Calculated results with some random noise added

wurtzite AlN in P63mc, 1NN complex of a single N interstitial with an extra H atom between lattice sites; approximate HSE06 (remark: H_i–N_i(-4) may not be converged); binding energy (positive if they attract) (H_i(-1) + N_i(-3) → H_i–N_i(-4)): -0.3 eV
HfO2, F interstitial, q = -1, monoclinic; approximate r2SCAN; hopping barrier for long-range diffusion (within the (1 0 0) plane): 1.3 eV